Estimated by a model fitted to DFT

According to surrogate r2SCAN, the +1 state of As atom at an interstitial site in MgO (rock-salt) has a long-range migration barrier of 1.16 eV.
According to ML-predicted HSE06, the Be_In-C_i complex in zinc-blende InP has an association energy for Be_In(-1) + C_i(+1) → Be_In–C_i(0) of 1.34 eV.
At the surrogate r2SCAN level, Pd migration by the interstitial mechanism in CaF2 (Fm-3m) (fluorite-type, charge +2) shows a migration barrier of 2.1 eV.
According to ML-HSE06, the nearest-neighbour configuration of substitutional Be on the Hf site and Cu at an interstitial site in baddeleyite-type HfO2 (remark: shallow levels aren't counted) has a E(+2/+1) − E_VBM of 0.55 eV.
According to ML-HSE06, Fe in interstitial configuration with charge +4 in TiO2 (anatase) has a migration barrier of 1.04 eV.
At the surrogate HSE06 level, O on Si's site next to S on C's site in 4H-SiC shows a binding energy (attraction positive) for O_Si(0) + S_C(+2) → O_Si–S_C(+2) of 2.05 eV.
At the estimated r2SCAN level, Nb(i) [+1] in GaN (P63mc) (wurtzite) shows an activation energy for migration of 1.39 eV.
At the estimated HSE06 level, a complex of an Y_Ga substitution and a H interstitial in zinc-blende GaAs shows a binding energy for Y_Ga(0) + H_i(-1) → Y_Ga–H_i(-1) of 0.36 eV.
According to ML-predicted HSE06, a C_B substitution paired with interstitial iron in cubic BN (remark: shallow levels aren't counted) has a thermodynamic +3/+2 level above the valence band of 0.68 eV.
At the ML-HSE06 level, C interstitial, q = +2 in SnO2 (P42/mnm) (rutile) shows a migration barrier of 1.43 eV.
At the surrogate r2SCAN level, mobile interstitial Fe carrying total charge 0 in Al2O3 (θ-phase) shows a kinetic barrier to long-range diffusion of 0.14 eV.
At the surrogate HSE06 level, the nearest-neighbour configuration of Ti at a site normally held by In and a single Si atom replacing In in cubic In2O3 shows a binding energy (Fermi level at the conduction band's bottom) of -0.03 eV.